Wherever a method is named below, the value is a machine-learned estimate of what it would give, not a calculation or measurement. Some random noise has been added.

Next is a complex of magnesium at the gallium position and interstitial manganese (Mg_{Ga}–Mn_{i}) in CuAu-type In0.5Ga0.5As (an ordered alloy), where surrogate HSE06 puts the E_bind (neutral pair from neutral constituents, positive = bound) at 0.91 eV.
Using surrogate HSE06, we find that the binding energy (positive if bound) for neutral pair from neutral constituents for the complex formed by a Si-on-Ga substitution and a Sn-on-In substitution (Si_Ga–Sn_In) in InGaZnO4 (IGZO) (P2/m, an ordered alloy) is about 0.1 eV.
In the surrogate HSE06 description of the Pd-Sc pair (Pdᵢ–Sc(Zn)) in B4 ZnO, the binding energy of the complex (positive if bound) for neutral defects is 1.0 eV.
The surrogate HSE06 functional places the binding energy (positive if they attract) (between neutral defects) for the Bi-Mo pair (Bi_C–Mo_i) in 4H-SiC (P63mc, hexagonal) at 0.62 eV.
According to surrogate HSE06, the E_bind (energy released on pairing) for neutral pair from neutral constituents for a niobium–vacancy defect pair (Nb_i–V_B) in h-boron nitride equals 8.98 eV.
